Surrogate-model predictions

Within estimated r2SCAN+rVV10, I4/mmm TiAl3(001) on P-3m1 CaCd2As2(0001) (remark: this method failed a lab check: work of separation) is found to have a work per unit area to separate the interface into two free surfaces of 1.66 J m⁻². the nickel(II) sulfide (11-20)/cubic zinc sulfide (100) interface was studied in estimated r2SCAN+rVV10 (remark: this method failed a lab check: work of separation), where its work per unit area to separate the interface into two free surfaces equals 0.58 J m⁻². Pa-3 PdAs2(110) on P-4m2 InGaAs2(100) [zincblende (110)] was studied in estimated r2SCAN+rVV10 (remark: this method failed a lab check: work of separation), where its work per unit area to separate the interface into two free surfaces equals 1.33 J m⁻². Within estimated r2SCAN+rVV10, the Cu2ZnSiTe4(110)/gallium antimonide (110) interface is found to have a work per unit area to separate the interface into two free surfaces of 0.64 J m⁻². Pm-3m HfIr3(100) on Fm-3m Pd(111) was studied in estimated r2SCAN+rVV10, where its work per unit area to separate the interface into two free surfaces equals 5.15 J m⁻². Within estimated r2SCAN+rVV10, P63/mcm Hf5Si3(0001) on R3m NiS(11-20) is found to have a work per unit area to separate the interface into two free surfaces of 3.56 J m⁻². the pentatitanium trisilicide (10-10)/hafnium oxide (010) [Pbca] interface was studied in estimated r2SCAN+rVV10 (remark: this method failed a lab check: work of separation), where its work per unit area to separate the interface into two free surfaces equals 2.69 J m⁻². the RuAl2(101)/yttrium tantalate (001) interface was studied in estimated r2SCAN+rVV10, where its work per unit area to separate the interface into two free surfaces equals 1.48 J m⁻². Within estimated r2SCAN+rVV10, the CdZnTe2(001) [zincblende (100)]/cadmium tin arsenide (100) interface is found to have a work per unit area to separate the interface into two free surfaces of 0.44 J m⁻². Within estimated r2SCAN+rVV10, the rubidium sulfide (110)/lanthanum hafnate (110) interface is found to have a work per unit area to separate the interface into two free surfaces of 0.64 J m⁻². the VRh3(110)/iron(110) interface was studied in estimated r2SCAN+rVV10, where its work per unit area to separate the interface into two free surfaces equals 4.76 J m⁻². Pm-3m TbMg(111) on Fm-3m Co(111) was studied in estimated r2SCAN+rVV10, where its work per unit area to separate the interface into two free surfaces equals 2.98 J m⁻². Within estimated r2SCAN+rVV10, P63mc BeO(10-10) on I41/a SrWO4(101) is found to have a work per unit area to separate the interface into two free surfaces of 0.64 J m⁻². Within estimated r2SCAN+rVV10, Cmcm Pd3Te2(021) on Im-3m Nb(100) is found to have a work per unit area to separate the interface into two free surfaces of 3.96 J m⁻². Within estimated r2SCAN+rVV10, Fd-3m YPt2(111) on Fm-3m Rh(100) is found to have a work per unit area to separate the interface into two free surfaces of 4.58 J m⁻². the ScRh3(110)/tetragonal lead titanate (100) interface was studied in estimated r2SCAN+rVV10 (remark: this method failed a lab check: work of separation), where its work per unit area to separate the interface into two free surfaces equals 2.19 J m⁻².